ML-r2SCAN+rVV10 gives phosphorus trioxide (space group P2₁/c, monoclinic) a static dielectric constant of 5.45.

ML-r2SCAN+rVV10 gives Ta6AsIr5O26 (space group Pm) a formation energy of -2.08 eV per atom.